Estimated by a model fitted to DFT

rhombohedral perovskite LaAlO3, defect pair of substitutional cadmium on the lanthanum site and substitutional calcium on the aluminum site / ML-predicted HSE / binding energy (positive if they attract) (Ca_Al(0) + Cd_La(0) → Ca_Al–Cd_La(0)) 1.04 eV
Si2N2O (Cmc21, No. 36), defect pair of substitutional yttrium on the silicon site and substitutional sulfur on the oxygen site / surrogate HSE / binding energy (positive if they attract) (S_O(0) + Y_Si(0) → S_O–Y_Si(0)) 1.44 eV
zinc-blende ZnS (F-43m, No. 216), defect pair of substitutional zirconium on the zinc site and substitutional sodium on the zinc site / ML-predicted HSE / binding energy (positive if they attract) (Na_Zn(-1) + Zr_Zn(0) → Na_Zn–Zr_Zn(-1)) 0.11 eV
beta-Si3N4, defect pair of substitutional carbon on the silicon site and substitutional carbon on the nitrogen site / estimated HSE / binding energy (positive if they attract) (C_N(+1) + C_Si(+1) → C_N–C_Si(+2)) 2.22 eV